InP/In0.125Ga0.875As0.8125Sb0.1875 on InP(001); ML-HSE06+SOC (remark: this method failed a lab check); valence band offset Ev(InP) − Ev(In₀.₁₂₅Ga₀.₈₇₅As₀.₈₁₂₅Sb₀.₁₈₇₅): -0.68 eV